Estimates, from a fitted model

For each compound: ML-estimated bulk modulus K [GPa]; ML-estimated isotropic shear modulus [GPa]
RbNaSe, 21.5, 11
Ni$_2$Lu$_7$S$_2$, 80, 36
NaCl$_{0.02}$Br$_{0.98}$, 20.7, 12
ZrTa2, 143, 34
AlNbZrHf, 119, 46
ORe$_3$, 352, 150
BaCo2(GeO4)2, 75, 38
ZnTaSe$_2$, 72, 34
In$_2$VS$_{0.2}$O$_{4.8}$, 158, 62
Pd$_2$Tb$_6$O$_{13}$, 163, 73
La$_2$Pr$_2$Br$_2$O$_5$, 74, 40
KGeI$_3$ (potassium germanium iodide), 12.6, 6.2
F (fluorine), 4.01, 3.5
Zn$_3$Sb$_{1.2925}$Cr$_{0.2}$Bi$_{0.4975}$Te$_{0.01}$, 59, 19
monoclinic Ge$_6$Sn$_5$ (C2/c, #15), 61, 33
BeGeAs$_2$, 78, 55